compound & symmetry & functional & average effective mass of holes [m_e] \\
\hline
BiPS3 & Pnma & ML-r2SCAN, without spin-orbit coupling, averaged at 300 K, over all directions & 1.22 \\